Estimates, from a fitted model

ML-estimated melting point [K]:
Cd2PbS4 | 1042
Ca0.75Mg0.25Te | 1778
Zr21Se8 | 1924
Cu2ZrGe | 1447
HfMg | 1434
Mn0.29Ti2.71 | 1526
ClBr | 219
InAgAs2Se6 | 790